These calculated values have been blurred a little, so none is exact

Compound & Symmetry & Case & Method & Remark & Result \\
\hline
3C-SiC & - & nearest-neighbor pair of a vacant silicon site and nitrogen at a carbon site & approximate HSE06 & v_Si(+1) can rearrange into a lower defect; v_Si can rearrange into a lower defect & binding energy (positive if they attract) (Fermi level at the valence band's top) 0.63 eV \\
wurtzite GaN & - & Ca on Ga's site next to Si on Ga's site & approximate HSE06 & - & energy released by the reaction Ca_Ga(0) + Si_Ga(+1) → Ca_Ga–Si_Ga(+1) 0.17 eV \\
monoclinic HfO2 & P21/c & nearest-neighbour configuration of Sr occupying one Hf site and a single Ti atom replacing Hf & approximate HSE06 & the host may rearrange around Sr_Hf–Ti_Hf(+1); a lower state of Sr_Hf–Ti_Hf(+1) may be missing; the host may rearrange around Sr_Hf–Ti_Hf(0) & transition level for +1/0 relative to the VBM 0.5 eV \\
α-quartz SiO2 & P3221 & Sn in place of one Si atom paired with interstitial H & approximate HSE06 & - & position of the +1/0 level above the VBM 4.08 eV \\
silicon & - & Te on Si's site next to interstitial Si & approximate HSE06 & the host may rearrange around Te_Si–Si_i(0) & pair binding energy (Te_Si(0) + Si_i(0) → Te_Si–Si_i(0)) 1.82 eV \\
monoclinic ZrO2 & P21/c & Al at a site normally held by Zr immediately neighbouring one Si atom in place of a host Zr atom & approximate HSE06 & the host may rearrange around Al_Zr–Si_Zr(+1); the host may rearrange around Al_Zr–Si_Zr(+2) & E(+2/+1) − E_VBM 0.41 eV \\
beta-Ga2O3 & C2/m & substitutional S on the O sublattice paired with a H atom at an interstitial site & approximate HSE06 & S_O–H_i(+5) may not be converged; the host may rearrange around S_O–H_i(+5); S_O(+4) may not be converged; the host may rearrange around S_O(+4) & defect-pair binding energy for S_O(+4) + H_i(+1) → S_O–H_i(+5) -1.09 eV \\
corundum (Al2O3) & - & C on Al's site next to N on O's site & approximate HSE06 & C_Al–N_O(+4) has rearranged away from the named sites; N_O(+4) may not be converged & binding energy (positive if they attract) (Fermi level at the valence band's top) 2.11 eV \\